Machine-learning estimates, not calculations

Compound, Functional, Remark, Work of separation per unit area [J m-2]
P6422 TaSi2(10-11) on R-3m KTbS2(0001), ML-predicted r²SCAN+rVV10, this method failed a lab check: work of separation, 0.42
Im-3m Li(100) on Fd-3m Gd2Ti2O7(110), ML-predicted r²SCAN+rVV10, this method failed a lab check: work of separation, 1.08